Estimates, from a fitted model

Columns: ML-estimated E_g^dir [eV]; ML-estimated heat of formation [eV/atom]; ML-estimated Debye temperature [kelvins]; ML-estimated forbidden gap [eV]; ML-estimated compression modulus [GPa]
Ge0.33Sn0.67S: 1.37 -0.49 230 1.29 38
TlAuBr4: 1.82 -0.50 100 1.69 15
In0.08Sn0.92S: 1.28 -0.49 220 1.09 33
Ge3IrP3: 1.61 -0.44 430 1.30 130
AuP3Si3: 1.36 -0.24 360 1.36 75
La2Nd2O11Se2Sr: 5.12 -2.87 330 4.36 90
SrLaTl0.01Cu0.99Se3: 2.30 -1.80 220 2.08 49
RhS10Sr6: 1.67 -1.75 270 1.50 50
CeInO3: 2.66 -2.90 400 2.69 150
PbSe3: 0.87 -0.28 150 0.91 28
Sn0.75In0.25S (space group Pnma, No. 62): 1.50 -0.55 220 1.28 37
B2InS4: 2.70 -0.55 260 2.60 28
AsBa4OSb: 1.01 -1.68 190 0.93 38
Ni0.96Cr0.04WO4: 2.88 -1.96 430 2.85 170
Ag3NbO4: 2.34 -1.32 200 2.18 90
AgBaErSe3: 2.37 -1.73 210 2.12 49